A fitted model's guesses for known or invented materials (not first-principles results):

| Compound | Space group | Method | Result |
|---|---|---|---|
| La2Mn2O7 | Fd-3m, no. 227 | ML-r2SCAN+U | highest lattice vibrational frequency 674 1/cm |
| BaRa5Bi4 | P-3m1, no. 164 | ML-r2SCAN+rVV10 | Debye temp. 118 K |